Estimated by a model fitted to DFT

surrogate HSE06 gives Al on Si's site next to Be on Si's site in alpha-quartz SiO2 a binding energy in the neutral charge state of 1.42 eV.

estimated HSE06 gives substitutional Si on the Al sublattice paired with Ta replacing an Al atom in α-Al2O3 in R-3c a binding energy (positive if they attract) (Si_Al(+1) + Ta_Al(0) → Si_Al–Ta_Al(+1)) of 0.38 eV.

estimated HSE06 predicts that an extra, interstitial H atom beside a Cl_i interstitial in germanium has a binding energy (positive if they attract) (Cl_i(+1) + H_i(-1) → Cl_i–H_i(0)) of 1.39 eV.

surrogate HSE06 gives Zn occupying one Al site and one C atom in an interstitial position on neighbouring sites in wurtzite AlN a binding energy of the complex formed via Zn_Al(-1) + C_i(-2) → Zn_Al–C_i(-3) of -0.72 eV.

estimated HSE06 gives a complex of a Sc_Hf substitution and an extra, interstitial nitrogen atom in monoclinic HfO2 in P21/c a binding energy of the complex formed via Sc_Hf(-1) + N_i(+2) → Sc_Hf–N_i(+1) of 0.93 eV.

surrogate HSE06 predicts that the La_Hf-V_O pair in HfSiO4 in I41/amd has a binding energy (positive if they attract) (La_Hf(-1) + v_O(-2) → La_Hf–v_O(-3)) of -0.23 eV.

surrogate HSE06 predicts that the Be_i-Si_i complex in Si-I has a binding energy (positive if they attract) (Be_i(0) + Si_i(0) → Be_i–Si_i(0)) of 2.11 eV.

ML-HSE06 predicts that As on O's site next to C on O's site in β-Ga2O3 in C2/m has a binding energy when E_F lies at mid-gap of 1.87 eV.

ML-predicted HSE06 predicts that Y at a site normally held by Cd paired with a single Co interstitial at nearest-neighbour distance in sphalerite-type CdTe has an energy lowering upon pairing, Y_Cd(+1) + Co_i(+1) + e⁻ → Y_Cd–Co_i(+1) of -0.21 eV.

ML-estimated HSE06 predicts that a complex of Au at a site normally held by Ge and substitutional P on the Si site at nearest-neighbour separation in zinc-blende SiGe (an ordered alloy) has a binding energy (positive if they attract) (Au_Ge(0) + P_Si(+1) → Au_Ge–P_Si(+1)) of 0.46 eV.

ML-predicted HSE06 predicts that Nb at a Mg site beside Li at a Mg site in MgO in Fm-3m has an association energy for Li_Mg(-1) + Nb_Mg(0) → Li_Mg–Nb_Mg(-1) of 0.12 eV.

ML-estimated HSE06 gives the Hf_Ga-In_Ga pair in wurtzite GaN a neutral-state association energy of 0.02 eV.

surrogate HSE06 predicts that the Te-on-C substitution directly beside a single As atom replacing C in diamond has a binding energy when E_F lies at the valence band's top of -3.84 eV.

estimated HSE06 predicts that the Mn_Zn substitutional defect directly beside one Al atom in place of a host Ga atom in InGaZnO4 in P2/m (an ordered alloy) has an energy lowering upon pairing, Al_Ga(0) + Mn_Zn(+3) → Al_Ga–Mn_Zn(+3) of -0.06 eV.

ML-estimated HSE06 gives a complex of bismuth on the carbon site and sulfur substituting for silicon in 4H-SiC a binding energy of the neutral pair of 1.86 eV.

ML-estimated HSE06 gives In replacing a Ga atom next to a Zr atom occupying a Ga site in zinc-blende GaSb in F-43m a binding energy of the neutral pair of 0.01 eV.

surrogate HSE06 gives a nearest-neighbor pair of P replacing an O atom and Ca on the In site in bixbyite In2O3 in Ia-3 a binding energy (positive if they attract) (Ca_In(-1) + P_O(+1) → Ca_In–P_O(0)) of 0.64 eV.

ML-HSE06 predicts that a B_N substitution next to a Ti atom occupying a B site in h-BN in P63/mmc has a binding energy for all-neutral constituents of 1.75 eV.

ML-predicted HSE06 predicts that a vacancy left by a missing Zn atom directly beside the Ni interstitial in wurtzite ZnO has a binding energy for v_Zn(-1) + Ni_i(+1) → v_Zn–Ni_i(0) of 3.58 eV.

ML-estimated HSE06 gives the nearest-neighbour configuration of an interstitial Ni atom and the Hf-on-In substitution in zinc-blende InP in F-43m a complex binding energy with E_F at mid-gap of 0.09 eV.

ML-predicted HSE06 predicts that Nb occupying one Zr site immediately neighbouring the Ni_i defect in monoclinic ZrO2 has a Fermi-level-dependent binding energy at the conduction band's bottom of 0.21 eV.

surrogate HSE06 gives substitutional Cl on the S site directly beside a single Mo interstitial in 2H-MoS2 in P63/mmc an energy released by the reaction Cl_S(0) + Mo_i(+1) → Cl_S–Mo_i(+1) of 0.61 eV.

ML-HSE06 gives As on O's site next to S on O's site in wurtzite BeO a binding energy associated with As_O(+1) + S_O(+1) → As_O–S_O(+2) of 1.48 eV.

ML-predicted HSE06 predicts that a complex of a Ge atom occupying a Zn site and a Cl interstitial in cubic ZnTe has a neutral-state association energy of 0.84 eV.